Machine-learning estimates for real and hypothetical materials (not simulated directly).

ML-HSE06 run on Sr2SnSe3 (#164) finished: estimated band-gap energy = 2.05 eV
ML-HSE06 run on Hf3Au4Si2 (#141) finished: estimated band-gap energy = 0.00 eV
ML-HSE06 run on C16H24Br4Sr2Zn (#1) finished: estimated band-gap energy = 5.05 eV
ML-HSE06 run on RbTa(PO4)2 (#147) finished: estimated band-gap energy = 5.29 eV
ML-DD-r2SCANH with spin-orbit coupling run on CsScSnTeP2Se6 (#15) finished: estimated band-gap energy = 2.17 eV
ML-HSE06 run on AgMnTaO6 (#1) finished: estimated band-gap energy = 1.53 eV
ML-G0W0 with spin-orbit coupling run on K3SbS4 (Cm) finished: estimated band-gap energy = 4.22 eV
ML-HSE06 run on MnCrN3 (P3m1) finished: estimated band-gap energy = 0.00 eV
ML-HSE06 run on Cs6K6RbBe3Sb7 (#35) finished: estimated band-gap energy = 1.48 eV
ML-GW (G₀W₀@r2SCAN) run on MoMn2N12 (C2/c) finished: estimated band-gap energy = 0.99 eV
ML-HSE06 run on La2Sc4Mo3O12 (#35) finished: estimated band-gap energy = 2.41 eV
ML-HSE06 run on B5H10Os2O6 (Pnnm) finished: estimated band-gap energy = 2.28 eV
ML-HSE06 run on NaMgAlB26Sb6N20 (#143) finished: estimated band-gap energy = 0.97 eV
ML-HSE06 run on CsYS4 (#125) finished: estimated band-gap energy = 1.96 eV
ML-HSE06+D3 run on CoGaNbSe5 (#156) finished: estimated band-gap energy = 0.00 eV
ML-HSE06 run on LiPaCe2S4 (#10) finished: estimated band-gap energy = 0.00 eV
ML-HSE06 run on Sr2LaPaTe6 (#14) finished: estimated band-gap energy = 1.88 eV
ML-HSE06 run on BaCu8Ca2V6O26 (#6) finished: estimated band-gap energy = 3.31 eV
ML-HSE06 run on Pd6Cu5Ag (#65) finished: estimated band-gap energy = 0.00 eV
ML-GW (G₀W₀@r2SCAN) run on Al2PN (#166) finished: estimated band-gap energy = 1.32 eV
ML-HSE06 run on Ta3SeBr4Cl3 (#1) finished: estimated band-gap energy = 1.54 eV
ML-HSE06 run on Na2AgPaS4 (P2/m) finished: estimated band-gap energy = 1.56 eV
ML-HSE06 run on MgGaBSe4 (#74) finished: estimated band-gap energy = 0.45 eV
ML-GW (G₀W₀@r2SCAN) run on BaNa3CeAs3 (#59) finished: estimated band-gap energy = 1.40 eV